Machine-learning estimates, not calculations

surrogate r²SCAN+rVV10 run on Sr(001) on Si-ended Ti3SiC2(0001) (312 MAX structure) (remark: this method has passed no lab check, and failed one on pairs that react) finished: ideal work of separation = 2.18 J m⁻²
surrogate r²SCAN+rVV10 run on Fd-3m YRh2(100) on P63/mmc Zr(0001) finished: ideal work of separation = 4.09 J m⁻²
surrogate r²SCAN+rVV10 run on film of orthorhombic Nb₃B₄(001) on monoclinic Ta₂O₅(100) (remark: this method failed a lab check: work of separation) finished: ideal work of separation = 2.45 J m⁻²
surrogate r²SCAN+rVV10 run on Pb(111) on Ti2N(101) (anti-rutile structure) (remark: this method has passed no lab check, and failed one on pairs that react) finished: ideal work of separation = 1.99 J m⁻²
surrogate r²SCAN+rVV10 run on film of face-centered cubic Au(100) on cubic TbHg(110) finished: ideal work of separation = 2.75 J m⁻²
surrogate r²SCAN+rVV10 run on film of tetragonal TiAl₃(001) on cubic LaAlO₃(100) (remark: this method failed a lab check: work of separation) finished: ideal work of separation = 2.19 J m⁻²
surrogate r²SCAN+rVV10 run on R-3 ZnSnF6(01-12) on P-31m CaSb2O6(10-12) finished: ideal work of separation = 1.1 J m⁻²
surrogate r²SCAN+rVV10 run on film of TiSi₂(001) (Fddd) on palmierite-type Ba₃P₂O₈(0001) (remark: this method failed a lab check: work of separation) finished: ideal work of separation = 0.5 J m⁻²
surrogate r²SCAN+rVV10 run on film of tetragonal MoO₂(001) on hexagonal CdS(112̄0) (remark: this method failed a lab check: work of separation) finished: ideal work of separation = 1 J m⁻²
surrogate r²SCAN+rVV10 run on film of tetragonal WSi₂(001) on wurtzite-stannite Cu₂HgSiS₄(110) (remark: this method failed a lab check: work of separation) finished: ideal work of separation = 1.28 J m⁻²
surrogate r²SCAN+rVV10 run on film of WC-type ZrTe(101̄1) on tetragonal NiSi₃P₄(101) (remark: this method failed a lab check: work of separation) finished: ideal work of separation = 2.31 J m⁻²
surrogate r²SCAN+rVV10 run on Pm-3m LaCd(110) on Fm-3m Ac(100) finished: ideal work of separation = 1.46 J m⁻²